Surrogate-model predictions

At the estimated r²SCAN+rVV10 level, the Fe(110)/Al-terminated Ti2AlN(0001) interface (remark: this method has passed no lab check, and failed one on pairs that react) shows a work of separation (WoS) of 3.92 J m-2. At the estimated r²SCAN+rVV10 level, NdZn(111) [Pm-3m] grown on Mo(111) [Im-3m] shows a work of interfacial separation of 3.51 J m-2. At the estimated r²SCAN+rVV10 level, SrGa4(112) [I4/mmm] grown on SrPd2(100) [Fd-3m] shows a work of interfacial separation of 2.14 J m-2. At the estimated r²SCAN+rVV10 level, ScS(100) [Fm-3m] grown on Pd4Se(001) [P-421c] shows a work of interfacial separation of 2.87 J m-2. At the estimated r²SCAN+rVV10 level, MnIr(112) [P4/mmm] grown on AgCuS(010) [Cmcm] (remark: this method failed a lab check: work of separation) shows a work of interfacial separation of 2.46 J m-2. At the estimated r²SCAN+rVV10 level, NaBr(100) [Fm-3m] grown on BaTe3(001) [P-421m] shows a work of interfacial separation of 0.17 J m-2. According to estimated r²SCAN+rVV10, RbF(100) [Fm-3m] grown on Pr2O2S(01-11) [P-3m1] has a work of interfacial separation of 0.51 J m-2. At the estimated r²SCAN+rVV10 level, V2GaC(0001) [P63/mmc] grown on Te(10-10) [P3121] (remark: this method failed a lab check: work of separation) shows a work of interfacial separation of 3.36 J m-2. At the estimated r²SCAN+rVV10 level, Ag(100) [Fm-3m] grown on CoSn(10-10) [P6/mmm] shows a work of interfacial separation of 2.1 J m-2. According to estimated r²SCAN+rVV10, Cu2CdSnTe4(103) [I-42m] grown on CuScO2(10-10) [P63/mmc] has a work of interfacial separation of 0.58 J m-2. At the estimated r²SCAN+rVV10 level, P4/mmm NbIr(101) on P6222 NbGe2(10-11) shows a work of interfacial separation of 3.55 J m-2. At the estimated r²SCAN+rVV10 level, Pm-3m HfRu(100) on F-43m ThNiSn(100) (remark: this method failed a lab check: work of separation) shows a work of interfacial separation of 3.29 J m-2. According to estimated r²SCAN+rVV10, CaO(100) [Fm-3m] grown on K2PdCl4(001) [P4/mmm] has a work of interfacial separation of 0.4 J m-2. At the estimated r²SCAN+rVV10 level, P-6m2 MoC(10-10) on Cmcm NbB(111) shows a work of interfacial separation of 5.08 J m-2. At the estimated r²SCAN+rVV10 level, MgAu(110) [Pm-3m] grown on ScCl3(0001) [R-3] (remark: this method failed a lab check: work of separation) shows a work of interfacial separation of 0.27 J m-2. According to estimated r²SCAN+rVV10, the Rh(111)/TiC(001) interface (remark: this method has passed no lab check, and failed one on pairs that react) has a work of separation (WoS) of 3.63 J m-2.